A fitted model's guesses for real and hypothetical materials.

Task: estimate the ML-r2SCAN+rVV10 result for ML α-In$_{2}$Se$_{3}$ (tetrahedral In down) supported on TiC(100).
Answer: work of separation without relaxation 0.34 J/m²

Q: What does ML-r2SCAN+rVV10 give for ML WSSe (S side down) supported on Pd(110)?
A: The work of separation without relaxation is 1.51 J/m².

Task: estimate the ML-r2SCAN+rVV10 result for ML PdSe$_{2}$ supported on Mg(10$\bar{1}$0).
Answer: work of separation without relaxation 2.61 J/m²

Task: estimate the ML-r2SCAN+rVV10 result for ML MoSi$_{2}$N$_{4}$ supported on TaS$_{2}$.
Answer: work of separation without relaxation 0.32 J/m²

Task: estimate the ML-r2SCAN+rVV10 result for ML BiOBr supported on Al(111).
Answer: work of separation without relaxation 0.29 J/m²

Task: estimate the ML-r2SCAN+rVV10 result for ML Sb$_{2}$Te$_{3}$ supported on Rh(100).
Answer: work of separation without relaxation 3.07 J/m²

Task: estimate the ML-r2SCAN+rVV10 result for ML Bi$_{2}$Te$_{3}$ supported on Ir(100).
Answer: work of separation without relaxation 2.86 J/m²

Q: What does ML-r2SCAN+rVV10 give for ML WSSe (Se side down) supported on Cu(100)?
A: The work of separation without relaxation is 0.83 J/m².

Q: What does ML-r2SCAN+rVV10 give for ML PtS$_{2}$ supported on Rh(111)?
A: The work of separation without relaxation is 2.00 J/m².

Q: What does ML-r2SCAN+rVV10 give for monolayer GeSe on NbN(100)?
A: The work of separation without relaxation is 1.57 J/m².

Q: What does ML-r2SCAN+rVV10 give for ML α-In$_{2}$Se$_{3}$ (tetrahedral In down) supported on Ag(100)?
A: The work of separation without relaxation is 0.56 J/m².

Q: What does ML-r2SCAN+rVV10 give for ML GaTe supported on Re(0001)?
A: The work of separation without relaxation is 1.16 J/m².

Q: What does ML-r2SCAN+rVV10 give for ML Bi$_{2}$Te$_{3}$ supported on ZrSiTe?
A: The work of separation without relaxation is 0.27 J/m².

Q: What does ML-r2SCAN+rVV10 give for monolayer PbI2 on Ta(110)?
A: The work of separation without relaxation is 2.30 J/m².

Task: estimate the ML-r2SCAN+rVV10 result for monolayer PtTe2 on ZrN(100).
Answer: work of separation without relaxation 1.38 J/m²

Task: estimate the ML-r2SCAN+rVV10 result for ML PbI$_{2}$ supported on Mo(110).
Answer: work of separation without relaxation 2.13 J/m²

Task: estimate the ML-r2SCAN+rVV10 result for ML Bi$_{2}$Te$_{3}$ supported on Bi(01$\bar{1}$2).
Answer: work of separation without relaxation 0.35 J/m²

Task: estimate the ML-r2SCAN+rVV10 result for monolayer arsenene on TaC(100).
Answer: work of separation without relaxation 0.93 J/m²

Q: What does ML-r2SCAN+rVV10 give for monolayer BiOBr on PtTe?
A: The work of separation without relaxation is 0.24 J/m².

Task: estimate the ML-r2SCAN+rVV10 result for monolayer SnSe2 on TaN(110).
Answer: work of separation without relaxation 5.54 J/m²

Q: What does ML-r2SCAN+rVV10 give for ML InSe supported on Pt$_{3}$Sn(111)?
A: The work of separation without relaxation is 0.57 J/m².

Task: estimate the ML-r2SCAN+rVV10 result for monolayer Bi2Te3 on TiN(110).
Answer: work of separation without relaxation 1.44 J/m²

Task: estimate the ML-r2SCAN+rVV10 result for monolayer PtS2 on Sn(100).
Answer: work of separation without relaxation 0.49 J/m²

Task: estimate the ML-r2SCAN+rVV10 result for ML GeS supported on Pb(110).
Answer: work of separation without relaxation 0.48 J/m²

Q: What does ML-r2SCAN+rVV10 give for monolayer GaS on Pd(111)?
A: The work of separation without relaxation is 1.16 J/m².

Q: What does ML-r2SCAN+rVV10 give for monolayer ZrNCl on Cd(10-10)?
A: The work of separation without relaxation is 0.29 J/m².

Task: estimate the ML-r2SCAN+rVV10 result for ML TiS$_{3}$ supported on NbSe$_{2}$.
Answer: work of separation without relaxation 0.29 J/m²

Task: estimate the ML-r2SCAN+rVV10 result for monolayer ZrSe2 on Nb(100).
Answer: work of separation without relaxation 2.59 J/m²

Task: estimate the ML-r2SCAN+rVV10 result for ML BiOBr supported on TaN(110).
Answer: work of separation without relaxation 1.57 J/m²

Q: What does ML-r2SCAN+rVV10 give for ML MoTe$_{2}$ supported on Pb(100)?
A: The work of separation without relaxation is 0.38 J/m².

Q: What does ML-r2SCAN+rVV10 give for ML BiOCl supported on Ru(10$\bar{1}$0)?
A: The work of separation without relaxation is 0.71 J/m².